Estimates for ideal, clean interfaces

surrogate r2SCAN+rVV10 run on ZrRu(100) deposited on MnIr(112) finished: interface separation energy = 4.55 J/m^2